Values estimated by a neural network for materials that may not exist (not calculations).

Compound; Symmetry; Method; Atomization energy per atom with SOC [eV per atom]
SrPtSi6; P4/mmm; ML-DFT (r2SCAN); 4.66
Pt3Ge; Cmcm; ML-DFT (r2SCAN); 5.03
hexagonal YTaS2; P-6m2, #187; ML-DFT (r2SCAN); 6.03
monoclinic ZnFe2Ru2Rh12Au; P21/c, #14; ML-DFT (r2SCAN); 5.02
monoclinic MoS3; C2/m, #12; ML-DFT (r2SCAN); 4.24
rhombohedral Hf7Zn6; R-3m, #166; ML-DFT (r2SCAN); 4.14
orthorhombic Al5Au2Sn2; Cmce, #64; ML-DFT (r2SCAN); 3.59
tetragonal LaNiAsN; P4/nmm, #129; ML-DFT (r2SCAN); 5.03
rhombohedral Ho3Ti7Si2; R-3m, #166; ML-DFT (r2SCAN); 4.82
rhombohedral MgSc2SnO6; R-3, #148; ML-DFT (r2SCAN); 6.00
orthorhombic CaNiSn2; Cmcm, #63; ML-r²SCAN+rVV10; 3.87
orthorhombic Sr6LaHg2Ir3O16; Pmc21, #26; ML-DFT (r2SCAN); 4.95
monoclinic Sr2Ag2SnSi; C2/m, #12; ML-DFT (r2SCAN); 3.28
Fe3TaSe8; Cm; ML-r²SCAN+rVV10; 4.06
Ni5GaAs; P4/mmm; ML-DFT (r2SCAN); 4.34
Pt3Sn2P; Cmc21; ML-DFT (r2SCAN); 4.64
tetragonal Nb6AsSi; I-42m, #121; ML-DFT (r2SCAN); 6.15
triclinic SrOs(PO4)2; P-1, #2; ML-DFT (r2SCAN); 5.54
hexagonal Ca3CrS5; P63/mcm, #193; ML-DFT (r2SCAN); 4.46
monoclinic Ni2Mn3O8; Pc, #7; ML-DFT (r2SCAN); 4.95
monoclinic Y3Ir2Al4; C2/m, #12; ML-DFT (r2SCAN); 5.18
tetragonal La5Si2Sb; I4/mcm, #140; ML-DFT (r2SCAN); 4.71
Sr2Al3SnAs4; P-4m2; ML-DFT (r2SCAN); 3.60
Si3Bi16Pd16C9; Immm; ML-r²SCAN+rVV10; 4.23